{"compound": "solid solution of cadmium in platinum at a temperature of 750 K", "method": "ML-r²SCAN", "GB segregation free energy [eV]": -0.19}
{"compound": "InAs0.4375P0.5625/In0.5Al0.5As0.5P0.5 on InP(001)", "method": "ML-HSE06 with spin–orbit coupling", "remark": "this method failed a lab check", "valence-band offset (first layer minus the second layer) [eV]": 0.23}
{"compound": "TlPrTe2S7", "space_group": "P21/c, monoclinic", "method": "ML-r2SCAN+rVV10", "hole eff. mass [m_e]": 1.42}
{"compound": "MoSi2(110) contact to ML MoSSe (Se side down)", "method": "ML-r2SCAN+rVV10", "unrelaxed separation energy per unit area [J m⁻²]": 0.77}
{"compound": "TlScP2S6", "space_group": "Fdd2", "method": "ML-r2SCAN+rVV10", "predicted band-gap energy [eV]": 2.55}
{"compound": "Sn2MoO5", "space_group": "P21/c, monoclinic", "method": "ML-r2SCAN+rVV10", "average electron effective mass [m_e]": 2.9}
{"compound": "film of K2PdCl6(110) [Fm-3m] on GaAs(111)B [F-43m]", "method": "ML-r2SCAN+rVV10 with HSE06 band edges", "valence-band offset (film minus the substrate) [eV]": -1.77}
{"compound": "NaNdMo2O8", "space_group": "I-4, tetragonal", "method": "ML-r²SCAN", "shear modulus μ [GPa]": 35.7}
{"compound": "Ti2GaN(10-10) [P63/mmc] contact on SrCaSi(100) [Pnma]", "method": "ML-r2SCAN+rVV10 with HSE06 band edges", "remark": "this method failed a lab check", "electron barrier height [eV]": 0.50}
{"compound": "ordered Zr0.5Ti0.5O2", "space_group": "Pbam, orthorhombic", "system": "O_i center, growth conditions most conducive to defect formation", "method": "ML-r2SCAN with HSE06 band edges", "remark": "further charges may be stable", "ΔHf (EF = E_VBM + Eg/2) [eV]": 2.68}
{"compound": "S-Te-In glass (36 at.% Te and 13 at.% In, balance S)", "method": "ML-r2SCAN+rVV10", "remark": "a learned potential made the glass", "formation energy per atom (E_form) [eV/atom]": -0.11}
{"compound": "RbAuTe2", "space_group": "P4/mbm, tetragonal", "method": "ML-HSE", "predicted band-gap energy [eV]": 1.10}
{"compound": "BaRa3B4O10", "space_group": "P21/c, monoclinic", "method": "ML-HSE", "high-frequency dielectric constant ε∞": 2.91}
{"compound": "Mn3(AsO4)2", "space_group": "P21/c", "system": "(100) surface, from the bulk band edges", "method": "ML-r2SCAN+U", "ionization energy [eV]": 6.81}
{"compound": "Gd14H19N2O2", "space_group": "Cc, monoclinic", "method": "ML-r2SCAN+rVV10", "predicted band-gap energy [eV]": 0.00}
{"compound": "ordered Hg0.5Zn0.5Sb", "space_group": "P21/c, monoclinic", "method": "ML-r²SCAN", "compression modulus [GPa]": 41.2}